{"formula": "Cu3Sb", "sg": "Fm-3m", "xc": "ML-r²SCAN", "volume-specific absorption cross-section σ_abs/V of a small sphere in H₂O (400–700 nm) [μm²/μm³]": 10}
{"formula": "orthorhombic Y2GaTe", "sg": "Cmcm, orthorhombic", "xc": "ML-r2SCAN+rVV10", "volume-specific absorption cross-section σ_abs/V of a small sphere in H₂O (400–700 nm) [μm²/μm³]": 19}